| Formula | Space group | Case | Functional | Remark | Result |
|---|---|---|---|---|---|
| strontium zirconate/Ba₀.₅Sr₀.₅ZrO₃ heterostructure, pseudomorphic on La₀.₅Y₀.₅ScO₃(001) | - | - | an ML model of a dielectric-dependent hybrid + spin-orbit coupling | this method failed a lab check | electron barrier from the first layer into the second -0.34 eV |
| ZnGeSb2 | I-42d | Sb on Ge's site | ML-hybrid DFT (HSE06) | further charges may be stable | transition level above valence band (0/-1) 0.66 eV |
| intermetallic La₂MgCo₂(0 1 0) surface | Cmmm | - | ML-DFT (r2SCAN) | - | surface energy 0.70 J/m2 |
| intermetallic Fe₂Ag₃ | C2/m | - | ML-DFT (r2SCAN) | - | shear modulus 35.2 GPa |
| AuSnP2 | C2/m | - | ML-DFT (r2SCAN) | - | shear modulus 39.5 GPa |
| Ce₃(VO₄)₄ | Cc | - | ML-DFT (r2SCAN) | - | estimated band gap 1.86 eV |
| SrTiO3/Ba0.5Sr0.5Sn0.5Ti0.5O3 on LaInO3(001) | - | - | an ML model of a dielectric-dependent hybrid + spin-orbit coupling | this method failed a lab check | hole barrier from the first layer into the second 0.60 eV |
| YAlTa2O8 | I-4m2 | - | ML-DFT (r2SCAN) | - | static dielectric constant 23.5 |
| amorphous Ga2O3 on monolayer MoSe2 | - | - | ML-r²SCAN with hybrid band edges | a learned potential made the glass; this method failed a lab check | electron barrier -0.31 eV |
| interface between calcium disilicide and N-terminated diamond (100) | - | - | ML-DFT (r2SCAN) | - | interface energy 1.73 J/m² |
| intermetallic ScTi₂Zn₂Ru₅ | P4/mmm | - | ML-DFT (r2SCAN) | - | estimated band gap 0.00 eV |
| KNa₆TaO₆ (potassium sodium tantalum oxide) | R3̄m | - | ML-DFT (r2SCAN) | - | electronic permittivity 2.86 |
| C2/c Ta6S(001) on Cmc21 MoP2(010) | - | - | ML-r²SCAN+rVV10 | this method failed a lab check | work of separation 3.62 J/m² |
| LaTaO₄ (lanthanum tantalum oxide) | P2₁/c | Li at an interstitial site | an ML model of the study of a defect (r²SCAN, against HSE06's band edges) | further charges may be stable | defect's formation energy in mid-gap, under the growth that favours it -0.89 eV |
| Pt₄SeS₃ | I4̄2m | - | ML-r²SCAN+rVV10 | - | mean lattice thermal conductivity with one isotope of each element at 300 K by the Boltzmann equation in r2SCAN 46 W/(m K) |
| Ga₄GeAs₂Se | I4̄2m | neutral vacancy on the Ga sublattice, gallium chemical potential at its upper limit | ML-r²SCAN+rVV10 | - | formation energy 2.67 eV |